Surrogate-model predictions

4H-SiC (space group P63mc), complex of silver on the silicon site and interstitial hydrogen by surrogate HSE06 -> defect-pair binding energy for Ag_Si(0) + H_i(+1) → Ag_Si–H_i(+1) 1.08 eV
baddeleyite-type HfO2, Ag_Hf-Br_O pair by ML-predicted HSE06 -> reaction energy gain for Ag_Hf(-3) + Br_O(+1) → Ag_Hf–Br_O(-2) 1.92 eV
β-Si3N4, Be occupying one Si site and the Ti_Si substitutional defect side by side by surrogate HSE06 -> neutral-state association energy 0.4 eV
diamond cubic Si, Cl on Si's site next to Ga on Si's site by surrogate HSE06 -> binding energy (positive if they attract) (Fermi level at the valence band's top) 2.02 eV
zinc-blende GaAs (space group F-43m), nearest-neighbour configuration of one Sr atom in place of a host Ga atom and one As atom in place of a host Ga atom by estimated HSE06 -> binding energy when E_F lies at mid-gap 0.63 eV
InGaZnO4 (space group P2/m), Ta on Zn's site next to interstitial H, an ordered alloy by ML-HSE06 -> binding energy for all-neutral constituents -0.16 eV
fluorite CeO2, Si-on-Ce substitution next to a single C atom replacing O by estimated HSE06 -> energy gain upon C_O(-2) + Si_Ce(0) → C_O–Si_Ce(-2) 1.1 eV
wurtzite ZnO, Ga_Zn substitution next to a Sn_Zn substitution by ML-estimated HSE06 -> binding energy (positive if they attract) (Ga_Zn(+1) + Sn_Zn(+1) → Ga_Zn–Sn_Zn(+2)) -0.49 eV
HfZrO4 (space group Pc), nearest-neighbor pair of a H_i interstitial and substitutional Lu on the Hf sublattice, an ordered alloy by surrogate HSE06 -> defect-pair binding energy for Lu_Hf(0) + H_i(+1) → Lu_Hf–H_i(+1) 0.11 eV
wurtzite AlN, N_i interstitial beside an extra, interstitial Li atom by ML-HSE06 -> binding energy evaluated at the conduction band's bottom 2.48 eV
β-Ga2O3, Ge-on-Ga substitution next to Sr at a site normally held by Ga by ML-predicted HSE06 -> Fermi-level-dependent binding energy at the conduction band's bottom 0.48 eV
cubic ZnS, F_S-I_S pair by ML-predicted HSE06 -> energy released by the reaction F_S(-1) + I_S(+1) → F_S–I_S(0) 1.05 eV
bixbyite Sc2O3, nearest-neighbor pair of a Nb_Sc substitution and substitutional B on the Sc sublattice by ML-estimated HSE06 -> neutral binding energy 0.56 eV
cassiterite (SnO2), one Cl atom in an interstitial position and Ga at a site normally held by Sn side by side by ML-estimated HSE06 -> binding energy (positive if they attract) (Fermi level at mid-gap) 0.99 eV
sinoite (Si2N2O), Ta-on-Si substitution paired with a single Ni atom replacing Si at nearest-neighbour distance by ML-predicted HSE06 -> pair binding energy at total charge -1 1.87 eV
corundum (Al2O3), substitutional B on the Al site next to Fe substituting for Al by ML-estimated HSE06 -> binding energy in the neutral charge state 0.32 eV
cuprite Cu2O, Al_Cu-Y_Cu pair by surrogate HSE06 -> binding energy for all-neutral constituents -1.16 eV
α-quartz GeO2 (space group P3121), Ag replacing a Ge atom next to a Ni interstitial by ML-HSE06 -> binding energy for E_F pinned at the conduction band's bottom 1.22 eV
zinc-blende ZnSe (space group F-43m), interstitial O atom with an extra N atom between lattice sites as its nearest neighbour by ML-predicted HSE06 -> binding energy of the pair in charge state -1 0.48 eV
α-quartz SiO2, vacancy left by a missing Si atom paired with interstitial Na at nearest-neighbour distance by surrogate HSE06 -> E_B (neutral) 5.52 eV
bixbyite In2O3 (space group Ia-3), Sn_In-Sr_In complex by ML-HSE06 -> binding energy evaluated at mid-gap 0.47 eV
wurtzite GaN (space group P63mc), 1NN complex of Sn at a site normally held by Ga with Li at a site normally held by Ga by estimated HSE06 -> binding energy with the Fermi level at the conduction band's bottom 1.01 eV
tetragonal SrTiO3, Fe on Ti's site next to Sc on Ti's site by ML-predicted HSE06 -> binding energy (positive if they attract) (Fe_Ti(+1) + Sc_Ti(-1) + h⁺ → Fe_Ti–Sc_Ti(+1)) 0.17 eV
zinc-blende GaSb, nearest-neighbor pair of Zn replacing a Ga atom and S substituting for Sb by estimated HSE06 -> energy lowering upon pairing, S_Sb(+1) + Zn_Ga(-1) → S_Sb–Zn_Ga(0) 0.51 eV
bixbyite Y2O3, complex of Si on the Y sublattice and interstitial Li at nearest-neighbour separation by ML-HSE06 -> fixed-charge binding energy (q = -2) 1.58 eV
monoclinic ZrO2 (space group P21/c), single Fe interstitial directly beside the Ba-on-Zr substitution by surrogate HSE06 -> binding energy (positive if they attract) (between neutral defects) 4.09 eV
ZrSiO4 (space group I41/amd), substitutional Ge on the Zr sublattice paired with substitutional La on the Zr sublattice by ML-predicted HSE06 -> fixed-charge binding energy for Ge_Zr(-2) + La_Zr(-1) → Ge_Zr–La_Zr(-3) -0.37 eV
zinc-blende InP, one N atom in an interstitial position directly beside the Si_In substitutional defect by estimated HSE06 -> binding energy (positive if they attract) (between neutral defects) 1.46 eV
cubic CaF2, Cd on Ca's site next to S on F's site by ML-HSE06 -> charge-conserving binding energy for Cd_Ca(0) + S_F(0) → Cd_Ca–S_F(0) 0.98 eV
BN (space group F-43m), C on N's site next to Mg on B's site by surrogate HSE06 -> reaction energy gain for C_N(-1) + Mg_B(-1) → C_N–Mg_B(-2) -1.83 eV
zinc-blende BAs, In on B's site next to interstitial Be by estimated HSE06 -> binding energy (positive if they attract) (between neutral defects) 0.12 eV
germanium, one O atom in an interstitial position paired with O at a site normally held by Ge at nearest-neighbour distance by ML-predicted HSE06 -> complex binding energy, O_Ge(+2) + O_i(0) → O_Ge–O_i(+2) 0.95 eV